Surrogate-model predictions

We ran ML-estimated r2SCAN+rVV10 on indium monoselenide (0001) (P-6m2) on chalcopyrite CaGeN2 (100) and found that its separation work is 0.5 J m-2.

When P4/mcc NbTe4(100) on I41md NbP(001) is calculated with ML-estimated r2SCAN+rVV10, the separation work is 2.25 J m-2.

We ran ML-estimated r2SCAN+rVV10 on cubic LaNi2 (111) on fcc rhodium (111) and found that its separation work is 3.58 J m-2.

When cubic actinium dihydride (110) on cubic NbRuSb (110) is calculated with ML-estimated r2SCAN+rVV10 (remark: this method failed a lab check: work of separation), the separation work is 2.59 J m-2.

We ran ML-estimated r2SCAN+rVV10 on hexagonal Zr3Al3C5 (0001) on hexagonal niobium nitride (10-11) and found that its separation work is 2.86 J m-2.

We ran ML-estimated r2SCAN+rVV10 on P43212 ZnP2(001) on P-43m Cu3NbSe4(100) and found that its separation work is 0.67 J m-2.

We ran ML-estimated r2SCAN+rVV10 on L12 ScRh3 (111) on hexagonal yttrium diboride (10-11) and found that its separation work is 3.63 J m-2.

When zinc-blende zinc telluride (111)B on rhombohedral RbPrSe2 (0001) is calculated with ML-estimated r2SCAN+rVV10, the separation work is 0.41 J m-2.

When orthorhombic diniobium carbide (011) on cubic MgAu (111) is calculated with ML-estimated r2SCAN+rVV10, the separation work is 2.4 J m-2.

We ran ML-estimated r2SCAN+rVV10 on hexagonal holmium (0001) on tetragonal TiGa3 (112) and found that its separation work is 2.79 J m-2.

We ran ML-estimated r2SCAN+rVV10 on β-Mo2N (001) on 1:2 ordered perovskite barium magnesium niobate (01-11) (remark: this method failed a lab check: work of separation) and found that its separation work is 3.06 J m-2.

We ran ML-estimated r2SCAN+rVV10 on α-SnWO4 (010) on rhombohedral gallium fluoride (0001) and found that its separation work is 0.78 J m-2.